Surrogate-model predictions

Formula	Method	Remark	Ideal work of separation [J/m²]
orthorhombic InBr (010) covered by tetragonal BaNb4O6 (001)	ML-predicted r2SCAN+rVV10	this method failed a lab check: work of separation	0.62
monoclinic Zn2V2O7 (021) covered by hexagonal TiB2 (0001)	ML-predicted r2SCAN+rVV10	this method failed a lab check: work of separation	4.4
orthorhombic Ag3Sn (001) covered by cubic Fe (110)	ML-predicted r2SCAN+rVV10	-	2.67
I41/amd Sn(101) on Fm-3m SrF2(110)	ML-predicted r2SCAN+rVV10	this method failed a lab check: work of separation	0.29
Cmcm TiSi2(010) on P-4m2 AlInP2(001) [zincblende (100)]	ML-predicted r2SCAN+rVV10	this method failed a lab check: work of separation	1.85
Pna21 ZnCl2(010) on P42/nmc ZrO2(100)	ML-predicted r2SCAN+rVV10	-	0.96
tetragonal Zr5Te4 (100) covered by tetragonal ZrAl3 (001)	ML-predicted r2SCAN+rVV10	-	0.87
monoclinic ScTaO4 (010) covered by orthorhombic BaCl2 (001)	ML-predicted r2SCAN+rVV10	-	0.58
cubic KHgF3 (100) covered by cubic BaSe (100)	ML-predicted r2SCAN+rVV10	-	1.77
hexagonal PbI2 (0001) covered by trigonal CaZn2P2 (0001)	ML-predicted r2SCAN+rVV10	-	0.22
hexagonal WB2 (0001) covered by tetragonal ZrS (001)	ML-predicted r2SCAN+rVV10	-	2.72
Pm-3n Nb3Pt(110) on Pna21 BeSiN2(010)	ML-predicted r2SCAN+rVV10	this method failed a lab check: work of separation	3.06
orthorhombic FeP2 (101) covered by rhombohedral NaLuS2 (10-14)	ML-predicted r2SCAN+rVV10	-	0.9
Fm-3m VN(100) on I4/mcm TiSb2(110)	ML-predicted r2SCAN+rVV10	-	1.13
monoclinic TaON (100) covered by orthorhombic Pd7Se4 (100)	ML-predicted r2SCAN+rVV10	this method failed a lab check: work of separation	1.07
I4/mmm WSi2(001) on Pnma Sr3SiO(010)	ML-predicted r2SCAN+rVV10	this method failed a lab check: work of separation	1.93
CaFe2O4-type SrY2O4 (100) covered by trigonal La2O3 (0001)	ML-predicted r2SCAN+rVV10	-	1.07
hexagonal BN (0001) covered by rhombohedral AlF3 (0001)	ML-predicted r2SCAN+rVV10	-	0.15
Pm-3m HoTl(111) on P6/mmm NbAu2(10-10)	ML-predicted r2SCAN+rVV10	-	3.4
P63/mmc Cr2AlC(10-10) on Pm-3m YB6(110)	ML-predicted r2SCAN+rVV10	-	2.36
R-3m Bi3Se4(0001) on P63/mmc NiSb(0001)	ML-predicted r2SCAN+rVV10	-	1.86
cubic Rb2TeCl6 (110) covered by tetragonal ZnSnAs2 (110)	ML-predicted r2SCAN+rVV10	-	0.48
P63/mmc Tc(10-11) on Fd-3m ScNi2(110)	ML-predicted r2SCAN+rVV10	-	4.65
I4/mmm Rb2HgO2(101) on P-62m CaAgAs(10-10)	ML-predicted r2SCAN+rVV10	-	1.24
orthorhombic CaSnO3 (100) covered by half-Heusler YPtSb (110)	ML-predicted r2SCAN+rVV10	-	1.6
orthorhombic CsS (011) covered by orthorhombic GdScO3 (001)	ML-predicted r2SCAN+rVV10	-	0.51
P63/mmc Er(10-10) on Cmc21 Al4CO4(010)	ML-predicted r2SCAN+rVV10	this method failed a lab check: work of separation	2.05
tetragonal TiSb2 (110) covered by monoclinic MoO2 (10-1)	ML-predicted r2SCAN+rVV10	-	2.31
γ-Ni (110) covered by tetragonal Mo2B (211)	ML-predicted r2SCAN+rVV10	-	4.53
Fm-3m NiO(100) on P63/mmc YCuO2(11-20)	ML-predicted r2SCAN+rVV10	-	1.38
Ir (111)/ZnWO4 (010) (wolframite structure) stack	ML-predicted r2SCAN+rVV10	this method failed a lab check: a work of adhesion's change between two substrates	1.03
cubic Co3O4 (110) covered by hexagonal VB2 (10-11)	ML-predicted r2SCAN+rVV10	this method failed a lab check: work of separation	2.62